Approximate values from a learned model for known or invented materials

ML-r2SCAN run on crystalline HfW–a-HfSiO4 interface (remark: a learned potential made the glass) finished: work of separation W_sep without relaxation = 2.94 J/m^2
ML-r2SCAN run on PtBi–a-SiO2 interface (remark: a learned potential made the glass) finished: work of separation W_sep without relaxation = 0.04 J/m^2
ML-r2SCAN run on Ti3Ba–a-Al2O3 interface (remark: a learned potential made the glass) finished: work of separation W_sep without relaxation = 2.24 J/m^2
ML-r2SCAN run on V3Ir–a-Al2O3 interface (remark: a learned potential made the glass) finished: work of separation W_sep without relaxation = 2.72 J/m^2
ML-r2SCAN run on crystalline MoZrN2–a-Al2O3 interface, with 2 interfacial O atoms per nm² (remark: a learned potential made the glass) finished: work of separation W_sep without relaxation = 3.56 J/m^2
ML-r2SCAN run on crystalline HfN–a-HfO2 interface (remark: a learned potential made the glass) finished: work of separation W_sep without relaxation = 2.78 J/m^2
ML-r2SCAN run on ScIr–a-ZrO2 interface (remark: a learned potential made the glass) finished: work of separation W_sep without relaxation = 3.84 J/m^2
ML-r2SCAN run on Ag3Ti–a-Al2O3 interface (remark: a learned potential made the glass) finished: work of separation W_sep without relaxation = 1.10 J/m^2